Estimated by a model fitted to DFT

With ML-r2SCAN+rVV10, we obtain for a CuPd(110) coating on B-terminated MoB2(0001) (remark: this method has passed no lab check, and failed one on pairs that react) a work of separation W_sep of 3.58 J m-2.
With ML-r2SCAN+rVV10, we obtain for CuAlSe2(101) grown on Nb2O5(111) a work of separation W_sep of 0.5 J m-2.